Surrogate-model predictions for real and hypothetical materials:

When amorphous Zr$_{0.62}$Bi$_{0.19}$Ti$_{0.19}$O$_{1.9}$ is calculated with ML-r²SCAN (remark: a learned potential made the glass), the static relative permittivity ε$_{r}$ is 25.5.
We ran ML-HSE06 with spin–orbit coupling on the GaAsSb (Sb content 68.75%)/gallium antimonide interface, (001) orientation, at the in-plane lattice constant of AlAs$_{0.125}$Sb$_{0.875}$ (remark: this method failed a lab check) and found that its electron barrier from GaAs$_{0.3125}$Sb$_{0.6875}$ into GaSb is 0.35 eV.